Learned estimates of DFT results (not calculations):

| Formula | Symmetry | Theory | Surface formation energy [J/m²] |
|---|---|---|---|
| Ir₂Lu₂Sr₃Ba₆O₁₃ (100) surface | P1 | ML-DFT (r2SCAN) | 0.70 |